{"formula": "MgV(PO4)2", "sg": "P2_1/m, No. 11", "xc": "ML-r2SCAN+U", "m_h [m_e]": 9.7}
{"formula": "LaHf2Sb2AsO10", "sg": "P-4, No. 81", "xc": "ML-r2SCAN+rVV10", "m_h [m_e]": 3.4}
{"formula": "La2RhH7", "sg": "P1", "xc": "ML-r2SCAN", "m_h [m_e]": 1.19}
{"formula": "S15H", "sg": "P-1, No. 2", "xc": "ML-r2SCAN+rVV10", "m_h [m_e]": 3.5}
{"formula": "C22Li36N4O12", "sg": "P-1, No. 2", "xc": "ML-r2SCAN+rVV10", "m_h [m_e]": 3.03}
{"formula": "K2BPu3O12", "sg": "R-3m, No. 166", "xc": "ML-r2SCAN", "m_h [m_e]": 8.4}
{"formula": "NaTiZnO4", "sg": "P-1, No. 2", "xc": "ML-r2SCAN+U", "m_h [m_e]": 5.5}
{"formula": "Li2Sr6Cr2SeN8", "sg": "P-1, No. 2", "xc": "ML-r2SCAN", "m_h [m_e]": 3.9}
{"formula": "CsNiIC6", "sg": "P312, No. 149", "xc": "ML-r2SCAN", "m_h [m_e]": 0.60}
{"formula": "magnesium metasilicate (MgSiO3)", "sg": "P-31m, No. 162", "xc": "ML-r2SCAN+U+rVV10", "m_h [m_e]": 2.74}
{"formula": "MgGa2SiN4", "sg": "I-42m, No. 121", "xc": "ML-HSE06 with spin-orbit coupling where it matters, averaged at 300 K, over all directions", "average hole effective mass (HSE06) [m_e]": 1.18}
{"formula": "HgSb4S8", "sg": "P-1", "xc": "ML-r2SCAN+rVV10", "m_h [m_e]": 1.12}